# Output of a DFT surrogate for known or invented materials

| Crystal | Method | Remark | n-type Schottky barrier [eV] |
|---|---|---|---|
| NiTe2 contact to ML α-In2Se3 (tetrahedral In down) | ML-r²SCAN+rVV10 with HSE06 band edges | this method failed a lab check | 0.60 |
| Pd (100) contact to ML SnO | ML-r²SCAN+rVV10 with HSE06 band edges | this method failed a lab check | 2.08 |
| RhTe2 contact to ML PbI2 | ML-r²SCAN+rVV10 with HSE06 band edges | this method failed a lab check | 0.78 |
| Ga (010) contact to ML h-BN | ML-r²SCAN+rVV10 with HSE06 band edges | this method failed a lab check | 3.26 |
| W (110) contact to ML MoS2 | ML-r²SCAN+rVV10 with HSE06 band edges | this method failed a lab check | 0.79 |
| Rh (100) contact to ML HfS2 | ML-r²SCAN+rVV10 with HSE06 band edges | this method failed a lab check | 0.60 |
| Zn (10-10) contact to ML WSe2 | ML-r²SCAN+rVV10 with HSE06 band edges | this method failed a lab check | 0.88 |
| Au (111) contact to ML BiOBr | ML-r²SCAN+rVV10 with HSE06 band edges | this method failed a lab check | -0.08 |
| monolayer PtSe2 on NbC(100) | ML-r²SCAN+rVV10 with HSE06 band edges | this method failed a lab check | 0.55 |
| monolayer PtTe2 on As(0001) | ML-r²SCAN+rVV10 with HSE06 band edges | this method failed a lab check | 0.44 |
| monolayer α-In2Se3 (octahedral In down) on Os(0001) | ML-r²SCAN+rVV10 with HSE06 band edges | this method failed a lab check | -0.21 |
| monolayer InSe on Sb(0001) | ML-r²SCAN+rVV10 with HSE06 band edges | this method failed a lab check | 0.39 |